Output of a DFT surrogate for possibly hypothetical materials.

According to ML-r2SCAN meta-GGA, Cd2 F12 Mn1 Pd3 (P2_1/c) has an E(VB) − E(VB−1) of 0.038 eV.

According to ML-r2SCAN meta-GGA, LaAgMg2S4 (Cmcm) has an E(VB) − E(VB−1) of 0.070 eV.

According to ML-r2SCAN meta-GGA, F1 Li1 Mg1 O4 Te1 (C2/m) has an E(VB) − E(VB−1) of 0.014 eV.

According to ML-r2SCAN meta-GGA, Ba5 C6 O25 Ra2 Rb6 (R3m) has an E(VB) − E(VB−1) of 0.001 eV.

At the ML-r²SCAN+rVV10 level, K2Ba2Ca2TlP2I5 (P-1) shows an E(VB) − E(VB−1) of 0.217 eV.

At the ML-r²SCAN+rVV10 level, Ac3 At9 Bi2 Pd1 Sr3 (Pnma) shows an E(VB) − E(VB−1) of 0.011 eV.

At the ML-r²SCAN+rVV10 level, ordered GeTe0.2Se0.8 (I4) shows an E(VB) − E(VB−1) of 0.218 eV.

According to ML-r²SCAN+rVV10, Cs2 Ni1 S8 (I4_1/acd) has an E(VB) − E(VB−1) of 0.008 eV.

At the ML-r²SCAN+rVV10 level, (Pu2H6)(HWO3F)2 (P-1) shows an E(VB) − E(VB−1) of 0.041 eV.

At the ML-r²SCAN+rVV10 level, C15H10ClN3O5 (P-1) shows an E(VB) − E(VB−1) of 0.049 eV.

According to ML-r2SCAN meta-GGA, CeK3F7 (Cm) has an E(VB) − E(VB−1) of 0.002 eV.

According to ML-r2SCAN meta-GGA, RbAg(PaO3)2 (P21/c) has an E(VB) − E(VB−1) of 0.006 eV.